Machine-learning estimates, not calculations

TcP3(100) covered by Ag2SeO4(001) by ML-r²SCAN+rVV10 → work of separation 1.65 J/m²
Hf5Ge3(10-10) covered by TbZn(110) by ML-r²SCAN+rVV10 → work of separation 2.97 J/m²
CrCl3(0001) covered by YMg(111) by ML-r²SCAN+rVV10 (remark: this method failed a lab check: work of separation) → work of separation 0.82 J/m²
Y(0001)–TiAl-terminated antiperovskite-structured Ti3AlC(111) interface by ML-r²SCAN+rVV10 (remark: this method has passed no lab check, and failed one on pairs that react) → work of separation 2.82 J/m²
SmRh(100) covered by PtAl(111) by ML-r²SCAN+rVV10 → work of separation 3.96 J/m²
TaB2(0001) covered by TaN(10-11) (P-6m2) by ML-r²SCAN+rVV10 → work of separation 4.92 J/m²
Y6WO12(10-11) covered by Sn(110) by ML-r²SCAN+rVV10 (remark: this method failed a lab check: work of separation) → work of separation 1.14 J/m²
P-6m2 NbN(10-10) on Pm-3m CuAu3(111) by ML-r²SCAN+rVV10 → work of separation 1.31 J/m²
Fe3O4(110) covered by Ag(111) by ML-r²SCAN+rVV10 → work of separation 1.23 J/m²
Fm-3m SrF2(110) on I-42d CuAlS2(101) by ML-r²SCAN+rVV10 → work of separation 0.84 J/m²
Ru2Si(100) covered by PtSi(101) by ML-r²SCAN+rVV10 → work of separation 4.01 J/m²
R-3m Ca2Pt3O8(0001) on R-3 MgPSe3(0001) by ML-r²SCAN+rVV10 → work of separation 0.36 J/m²
P63/mmc Nb4AlC3(0001) on P4/nmm LaOF(100) by ML-r²SCAN+rVV10 (remark: this method failed a lab check: work of separation) → work of separation 0.99 J/m²
Pm-3m BaNbO3(100) on P42/mnm SnO2(110) by ML-r²SCAN+rVV10 (remark: this method failed a lab check: work of separation) → work of separation 1.85 J/m²
ZrS3(001) covered by Pd7Se2(10-1) by ML-r²SCAN+rVV10 (remark: this method failed a lab check: work of separation) → work of separation 0.91 J/m²
CaPtO3(110) covered by Rb2PbCl6(110) by ML-r²SCAN+rVV10 → work of separation 1.05 J/m²